Machine-learning estimates, not calculations

Q: What does ML-predicted DFT-r2SCAN give for B hopping between interstitial positions in In2O3 (indium oxide) (#206) (bixbyite, q=-1)?
A: The migration barrier is 1.94 eV.

Task: estimate the ML-DFT-r2SCAN result for S migration by the interstitial mechanism in ZnTe (F-43m) (zinc-blende, charge +2).
Answer: migration barrier 0.68 eV

Q: What does ML-DFT-HSE06 give for S hopping between interstitial positions in SiC (silicon carbide) (#216) (3C, q=+1)?
A: The migration barrier is 1.83 eV.

Task: estimate the ML-estimated DFT-HSE06 result for Sc hopping between interstitial positions in Ga2O3 (gallium oxide) (#12) (β-phase, q=+3).
Answer: migration barrier 0.85 eV

Task: estimate the estimated DFT-r2SCAN result for Ga-vacancy-assisted migration of Ga-site Fe in GaAs (gallium arsenide) (q=-3).
Answer: migration barrier 1.95 eV

Task: estimate the estimated DFT-r2SCAN result for Ga-vacancy-assisted migration of Ga-site Mo in GaN (gallium nitride) (q=-3).
Answer: migration barrier 2.4 eV

Q: What does estimated DFT-r2SCAN give for O-vacancy-assisted migration of O-site P in ZnO (zinc oxide) (q=+1)?
A: The migration barrier is 1.76 eV.

Q: What does estimated DFT-r2SCAN give for As migration by the interstitial mechanism in WS2 (P63/mmc) (bulk 2H, charge +1)?
A: The migration barrier is 0.95 eV.

Q: What does ML-estimated DFT-r2SCAN give for W hopping between interstitial positions in InGaZnO4 (IGZO) (#10) (ordered crystalline, q=+3)?
A: The migration barrier is 1.29 eV.

Q: What does ML-estimated DFT-HSE06 give for Au hopping between interstitial positions in BeO (beryllium oxide) (#186) (wurtzite, q=-1)?
A: The migration barrier is 0.91 eV.

Task: estimate the estimated DFT-r2SCAN result for W migration by the interstitial mechanism in GaP (F-43m) (zinc-blende, charge +3).
Answer: migration barrier 1.7 eV

Q: What does estimated DFT-r2SCAN give for Mo-vacancy-assisted migration of Mo-site In in Mo (molybdenum)?
A: The migration barrier is 1.66 eV.

Task: estimate the ML-predicted DFT-r2SCAN result for vanadium hopping between interstitial positions in BAs (boron arsenide) (#216) (zinc-blende, q=+2).
Answer: migration barrier 2.78 eV

Q: What does surrogate DFT-r2SCAN give for Se migration by the interstitial mechanism in Y2O3 (Ia-3) (bixbyite, charge -2)?
A: The migration barrier is 1.61 eV.

Q: What does ML-predicted DFT-r2SCAN give for Ta migration by the interstitial mechanism in Si (Fd-3m) (diamond-cubic, charge +2)?
A: The migration barrier is 2.14 eV.

Q: What does surrogate DFT-r2SCAN give for Hf migration by the interstitial mechanism in AlN (P63mc) (wurtzite, charge +4)?
A: The migration barrier is 2 eV.

Task: estimate the surrogate DFT-r2SCAN result for Fe hopping between interstitial positions in Y3Al5O12 (YAG) (#230) (garnet, q=0).
Answer: migration barrier 0.43 eV

Task: estimate the estimated DFT-r2SCAN result for Nb migration by the vacancy mechanism in TiC (Fm-3m) (rock-salt, on C's site, paired with a vacancy of C).
Answer: migration barrier 4.99 eV

Q: What does ML-predicted DFT-r2SCAN give for Se-vacancy-assisted migration of Se-site P in ZnSe (zinc selenide) (q=+1)?
A: The migration barrier is 1.65 eV.

Task: estimate the ML-estimated DFT-r2SCAN result for O-vacancy-assisted migration of O-site As in ZrO2 (zirconia) (#137) (tetragonal, q=-1).
Answer: migration barrier 2.99 eV

Q: What does surrogate DFT-HSE06 give for Ta migration by the interstitial mechanism in LaAlO3 (R-3c) (rhombohedral, charge +3)?
A: The migration barrier is 1.99 eV.

Task: estimate the ML-predicted DFT-r2SCAN result for Si migration by the interstitial mechanism in CaF2 (Fm-3m) (fluorite-type, charge +4).
Answer: migration barrier 2.3 eV

Task: estimate the ML-predicted DFT-HSE06 result for Sc migration by the vacancy mechanism in ZnS (F-43m) (zinc-blende, on Zn's site, paired with a vacancy of Zn, charge -1).
Answer: migration barrier 1.44 eV

Task: estimate the estimated DFT-HSE06 result for Sb migration by the interstitial mechanism in WSe2 (P63/mmc) (bulk 2H, charge +3).
Answer: migration barrier 1.57 eV